Surrogate-model predictions

compound, system, method, remark, result
germanium, nearest-neighbour pair of substitutional P on the Ge site and a single Cl interstitial, ML-estimated HSE06, shallow levels aren't counted, ε(+2/+1) referenced to the valence band edge 0.27 eV
"hafnon, HfSiO4", La_Hf substitutional defect directly beside one Y atom in place of a host Hf atom, ML-estimated HSE06, shallow levels aren't counted, -1/-2 level relative to the VBM 0.83 eV